- Li3Tl3Sb2Te8 (P21/c, monoclinic): ML-r2SCAN+rVV10 formation energy per atom -0.5 eV per atom
- a-Se89S6La5: ML-r2SCAN+rVV10 (remark: a learned potential made the glass) dens. 4.2 g/cm³
- NbGeN3 (C2/m): ML-r2SCAN formation energy per atom -0.5 eV per atom
- ordered Sr2NdTa0.75Nb0.25O6 (P21/c, monoclinic): ML-r2SCANh high-frequency dielectric constant 4.0
- a-Ti0.73La0.21Si0.06OxNy (N/(N+O) = 0.43): ML-r2SCAN+rVV10 (remark: a learned potential made the glass) dens. 4.7 g/cm³
- Fm-3m PbSe(100)/Pnma LaRhO3(100) heterointerface, fit 2: ML-r2SCAN+rVV10 with HSE06 band edges valence band offset ΔEv (positive if lower in LaRhO3) 0.8 eV
- ordered Ba1.5Sr0.5ZnWO6 (R3m, rhombohedral), point defect U_Ba: ML-HSE06 (remark: further charges may be stable) (0/1+) CTL above the VBM 4.1 eV
- BiHfF7 (P21), (11-2) surface: ML-r2SCAN+rVV10 ionisation energy 9.0 eV
- LaYIn2Ni2 (C2/m, monoclinic): ML-r2SCAN predicted bandgap energy 0.0 eV
- F-terminated diamond(111) with a PtSi overlayer: ML-r2SCAN with HSE06 band edges (remark: this method failed a lab check) n-type Schottky barrier height 1.0 eV
- a-Si0.93Zr0.07OxNy (N/(N+O) = 0.5): ML-r2SCAN with HSE06's shift (remark: a learned potential made the glass; this method failed a lab check) predicted Tauc band gap 3.9 eV
- W3NiB3 (Cmcm), (130) surface: an ML model of the study of adsorption in HSE06 (starting from r2SCAN's structures) O adsorption energy (HSE06) -1.3 eV